the Rh2Ge–Si(110) interface was studied in ML-r2SCAN meta-GGA, where its interfacial energy equals -0.82 J/m2.

Within ML-r2SCAN meta-GGA, the ZrW2–AlSb(110) interface is found to have an interfacial energy of 0.69 J/m2.